Estimated by a model fitted to DFT

According to ML-predicted r²SCAN, vanadium hopping between interstitial positions in carborundum [P6_3mc] (4H, neutral charge state) has a migration barrier of 2.89 eV.
At the estimated HSE level, N hopping between interstitial positions in zirconium oxide [P4_2/nmc] (tetragonal, 1+ charge state) shows a migration barrier of 1.95 eV.
At the ML-r²SCAN level, vacancy-assisted diffusion of substitutional K on Zn sites in zinc(II) oxide (3- charge state) shows a migration barrier of 1.5 eV.
At the surrogate r²SCAN level, Cr migration by the interstitial mechanism in Al2O3 [R-3c] (corundum, charge 0) shows a migration barrier of 3.19 eV.